Output of a DFT surrogate for possibly hypothetical materials (not calculations):

ML-r²SCAN+rVV10 predicts that Zr<sub>2</sub>BiS<sub>6</sub> (C2/m, No. 12) has an energy of the lowest-lying plasmon of 5 eV.
ML-r2SCAN meta-GGA gives NdZn3B2 (P6/mmm) an energy of the lowest-lying plasmon of 14 eV.
ML-r2SCAN meta-GGA predicts that CaRhCuGe2 (I-4m2) has an energy of the lowest-lying plasmon of 15 eV.
ML-r2SCAN meta-GGA gives Ca<sub>2</sub>Co<sub>4</sub>GeP<sub>3</sub> (P-4m2, No. 115) an energy of the lowest-lying plasmon of 19 eV.
ML-r2SCAN meta-GGA gives La<sub>3</sub>Al<sub>4</sub>Sn<sub>2</sub> (C2/m, No. 12) an energy of the lowest-lying plasmon of 13 eV.
ML-r2SCAN meta-GGA predicts that U6PtSb (Pm-3) has an energy of the lowest-lying plasmon of 16 eV.
ML-r2SCAN meta-GGA predicts that Ta<sub>4</sub>C<sub>3</sub>N (P-6, No. 174) has an energy of the lowest-lying plasmon of 23 eV.
ML-r2SCAN meta-GGA predicts that CaRhCu<sub>2</sub> (Pmmn, No. 59) has an energy of the lowest-lying plasmon of 9 eV.
ML-r2SCAN meta-GGA predicts that Y<sub>2</sub>Ni<sub>4</sub>InGa<sub>3</sub> (Pmm2, No. 25) has an energy of the lowest-lying plasmon of 14 eV.
ML-r2SCAN meta-GGA predicts that La7Ni16 (I-42m) has an energy of the lowest-lying plasmon of 11 eV.
ML-r2SCAN meta-GGA gives LaMgIrSi (I4<sub>1</sub>/amd, No. 141) an energy of the lowest-lying plasmon of 14 eV.
ML-r2SCAN meta-GGA predicts that SrRu<sub>2</sub>Si<sub>2</sub> (I4/mmm, No. 139) has an energy of the lowest-lying plasmon of 16 eV.
ML-r2SCAN meta-GGA predicts that Ti<sub>3</sub>Fe<sub>2</sub>Pt (P4/mmm, No. 123) has an energy of the lowest-lying plasmon of 14 eV.
ML-r2SCAN meta-GGA gives Ni<sub>4</sub>In<sub>3</sub>Ga<sub>2</sub> (C2/m, No. 12) an energy of the lowest-lying plasmon of 13 eV.
ML-r2SCAN meta-GGA gives BaGaF<sub>6</sub> (R-3m, No. 166) an energy of the lowest-lying plasmon of 1 eV.
ML-r2SCAN meta-GGA gives CaAu<sub>4</sub>Sn<sub>12</sub> (C2/m, No. 12) an energy of the lowest-lying plasmon of 13 eV.
ML-r2SCAN meta-GGA predicts that FeSi<sub>5</sub>Ni<sub>2</sub>Ge<sub>6</sub>Mo<sub>4</sub> (P2/m, No. 10) has an energy of the lowest-lying plasmon of 21 eV.
ML-r2SCAN meta-GGA predicts that Au<sub>3</sub>Al<sub>4</sub>Si<sub>2</sub> (P-62m, No. 189) has an energy of the lowest-lying plasmon of 16 eV.
ML-r2SCAN meta-GGA predicts that Mg<sub>6</sub>Ni<sub>5</sub>Bi (Immm, No. 71) has an energy of the lowest-lying plasmon of 14 eV.
ML-r2SCAN meta-GGA gives Mg5Ni (P-62m) an energy of the lowest-lying plasmon of 12 eV.
ML-r2SCAN meta-GGA gives Ti4AuN2Sb (P-6m2) an energy of the lowest-lying plasmon of 14 eV.
ML-r2SCAN meta-GGA gives Sr<sub>3</sub>Nb<sub>4</sub>Cu<sub>3</sub>Se<sub>12</sub>O<sub>4</sub> (Im-3, No. 204) an energy of the lowest-lying plasmon of 12 eV.
ML-r2SCAN meta-GGA predicts that Sc<sub>4</sub>Ag<sub>5</sub>Sr (P4/mmm, No. 123) has an energy of the lowest-lying plasmon of 11 eV.
ML-r2SCAN meta-GGA predicts that Sr<sub>4</sub>MgSn<sub>3</sub> (I4/mcm, No. 140) has an energy of the lowest-lying plasmon of 11 eV.